Output of a DFT surrogate for possibly hypothetical materials

With ML-DFT-r2SCAN, we obtain for a neutral vacant Zr site in Sc3ZrB8 (space group No. 191) (Zr-rich) an E_f of 5.91 eV.

Calculations on Ba3As5P2Ir2Pd6 (space group No. 156) with ML-DFT-r2SCAN yield a bare plasma frequency ω_pl of 3.58 eV.

With ML-DFT-r2SCAN, we obtain for AgCd2FeS4 (space group No. 31) (remark: without LO-TO splitting) a highest-frequency Γ mode without LO–TO splitting of 346 cm⁻¹.

Calculations on Y2Ag2SeS3 (space group Cm) with ML-DFT-r2SCAN yield a high-frequency dielectric constant of 7.06.

With ML-DFT-r2SCAN, we obtain for a-Si0.66Al0.29Sc0.05O1.01N0.55 (remark: a learned potential made the glass) a per-atom formation energy of -2.28 eV/atom.

With ML-r2SCAN+rVV10 with HSE06 band edges, we obtain for the Pb(111)/ML PtTe2 junction (remark: this method failed a lab check) a φ_Bn of 0.62 eV.

With ML-G0W0 with spin-orbit coupling, we obtain for AgZn2LaSe4 (space group I-42m) an estimated band gap E_g of 1.98 eV.

Calculations on the ZrSiS/ML HfSe2 junction with ML-r2SCAN+rVV10 yield a work of separation without relaxation of 0.27 J/m2.

Calculations on Cs9Cd2O5F5 (space group No. 12) with ML-DFT-r2SCAN yield an electron effective mass m* of 2.11 m_0.

Calculations on YReNSeF2 (space group No. 1) with ML-DFT-HSE06 yield an estimated band gap E_g of 1.60 eV.

With ML-r2SCAN+D3, we obtain for amorphous Ga17Sb10Ge3S70 (remark: a learned potential made the glass) a per-atom formation energy of -0.31 eV/atom.

Calculations on the β-Al0.75In0.25GaO3/β-Al1.5Ga0.5O3 heterojunction on β-Ga2O3(001) with an ML model of a dielectric-dependent hybrid with spin–orbit coupling (remark: this method failed a lab check) yield a conduction band step from β-Al0.75In0.25GaO3 to β-Al1.5Ga0.5O3 of 0.82 eV.

With ML-r2SCAN with HSE06's shift, we obtain for a-Si0.55Mg0.45O0.62N0.62 (remark: a learned potential made the glass; this method failed a lab check) an estimated E_g (Tauc) of 4.73 eV.

Calculations on Cd3Ga2S6 (space group No. 43) with ML-r2SCAN, quasi-harmonic to first order yield a direction-averaged linear expansion coefficient α_L(300 K) computed with the r2SCAN functional of 6.8 ×10⁻⁶ K⁻¹.

With ML-r2SCAN+rVV10, we obtain for ScLiBi2 (space group No. 129) an E_f of -0.57 eV/atom.

Calculations on Ni4B3 on Si(001), with segregated In with ML-DFT-r2SCAN yield an interfacial energy of 0.86 J/m2.

With ML-DFT-r2SCAN, we obtain for Fe5Cu3Gd (space group P63/mcm) an incompressibility of 129 GPa.

With ML-r2SCAN+rVV10 with HSE06 band edges, we obtain for CoSi(111) on BaHfN2(001) (remark: this method failed a lab check) a φ_Bn of 0.67 eV.

Calculations on a-W32Ir16B52 (at.%) with ML-DFT-r2SCAN (remark: a learned potential made the glass) yield an energy of formation ΔE_f of -0.02 eV/atom.

Calculations on ZrPtB3 (space group Cmcm) with ML-DFT-PBEsol yield a room-temperature resistivity of 24.4 μΩ cm.

Calculations on a-Ge41Si13Se9S37 (at.%) with ML-r2SCAN+D3 (remark: a learned potential made the glass) yield an estimated electronic band gap ignoring tail states of 1.58 eV.

With ML-r2SCAN+rVV10, we obtain for bilayer TaI4Se (remark: this method failed a lab check) an interlayer separation energy of 0.227 J/m2.

With ML-r2SCAN with HSE06 band edges, we obtain for a Cl-for-Te substitution in Li8N2Te (space group No. 109) (remark: further charges may be stable) a (+1/0) CTL above the VBM of 2.22 eV.

With ML-DFT-HSE06, we obtain for a Be-for-B substitution in YB3O6 (yttrium metaborate) (space group No. 72) (remark: further charges may be stable) a (0/-1) CTL above the VBM of 0.71 eV.